Estimates, from a fitted model

For each compound: ML-estimated highest zone-center phonon frequency [cm^-1]; ML-estimated Debye temperature Θ_D [K]
Al0.651Ga0.279B2, 984, 772
In1 S2 Te1 Yb1, 307, 185
EuBr2, 146, 162
Ca0.6Zn0.4WO4, 922, 342
Ni9 P5 Sr1, 388, 404
Tm0.12Zr2.88AlC, 570, 421
Ho2 O4 Zn1, 660, 386
Ag1 Lu1 O12 P4, 1299, 387